Estimates, from a fitted model

Table. ML-estimated band gap [electron-volts].
FeGe2BiO7, 2.47
Ag6Al6Te10O5, 1.09
Na0.6Li0.4MgP, 2.05
NaDyS0.2O1.8, 4.73
K3Mn0.95Co0.05O4, 1.79
V2Al3NaS10, 1.50
Ag4.5K0.5Te2Cl (P2_1/c, #14), 1.02
CaMg0.95Pt0.05C, 1.15